Wherever a method is named below, the value is a machine-learned estimate of what it would give, not a calculation or measurement. Some random noise has been added.

According to ML-HSE06 hybrid DFT, the complex binding energy (neutral pair from neutral constituents, isolated defects minus complex) for a Zn–Zr defect pair (Zn_i–Zr_i) in rutile stannic oxide (#136) equals -0.23 eV.
The binding energy of the complex for neutral pair from neutral constituents (> 0 is attractive) that ML-HSE06 hybrid DFT assigns to the Au-Sc pair (Au(B)–Sc(B)) in c-boron nitride is about 0.6 eV.
With exchange and correlation described by ML-HSE06 hybrid DFT, the pair binding energy (neutral defects, energy cost of separating the pair) for Zr on Be's site next to interstitial S in wurtzite BeO (P63mc) is 5.8 eV.
When a vacancy–Pd defect pair (V(Cu)–Pd(Cu)) in cubic Cu2O (Pn-3m, #224) is treated with ML-HSE06 hybrid DFT, the pair binding energy for neutral pair from neutral constituents (isolated defects minus complex) is 1.8 eV.
The ML-HSE06 hybrid DFT number for the binding energy (positive if they attract) (between neutral defects) of interstitial Cu next to interstitial Cu in β-Ga2O3 (C2/m) is 0.22 eV.
ML-HSE06 hybrid DFT puts the pairing energy (positive = bound) for neutral pair from neutral constituents for a zinc-on-germanium substitution complexed with a bismuth-on-germanium substitution in tetragonal GeO2 at 3.4 eV.
Modelling the Pd interstitial next to a substitutional Re impurity at the Ti site in rutile (titanium dioxide) with ML-HSE06 hybrid DFT, one finds that the pair binding energy (neutral pair from neutral constituents, positive = bound) is 2.18 eV.
ML-HSE06 hybrid DFT pairing energy (positive = bound) for neutral defects for a defect pair of a P-on-O substitution and a H-on-O substitution in rutile TiO2: -0.4 eV.
The ML-HSE06 hybrid DFT result for the binding energy of the complex (neutral pair from neutral constituents, energy cost of separating the pair) of the Pt-Ti pair (Pt$_\text{Zr}$–Ti$_\text{i}$) in ordered Hf$_{0.5}$Zr$_{0.5}$O$_{2}$ (Pc, monoclinic, modeled as an ordered alloy) is 7.3 eV.
The ML-HSE06 hybrid DFT result for the binding energy (positive if they attract) (between neutral defects) of a defect pair of a F atom occupying an O lattice site and a P atom occupying an O lattice site in hafnium silicate (I4_1/amd, No. 141) is about 4.3 eV.
This section concerns Br on O's site next to interstitial Ni in α-Al2O3 (R-3c), whose complex binding energy (neutral pair from neutral constituents, energy released on pairing) in ML-HSE06 hybrid DFT is -0.21 eV.
In the case of Ru on Ti's site next to interstitial Co in rutile TiO2 (P42/mnm), the binding energy Eb for neutral pair from neutral constituents (> 0 is attractive) from ML-HSE06 hybrid DFT is 2.8 eV.
Note that the ML-HSE06 hybrid DFT pair binding energy for neutral defects (isolated defects minus complex) for interstitial Ru next to interstitial Zn in cubic Y2O3 (Ia-3) is about 1.2 eV.
Modelling a pair made of Sb at the La position and vanadium in an interstitial position in A-lanthanum sesquioxide with ML-HSE06 hybrid DFT, one finds that the binding energy (positive if they attract) (between neutral defects) is about 2.3 eV.
The entry for a defect pair of an As-on-O substitution and a H-on-O substitution in alpha-quartz SiO2 (P3_221, #154) records the ML-HSE06 hybrid DFT binding energy of the complex for neutral defects (> 0 is attractive) as 0.61 eV.
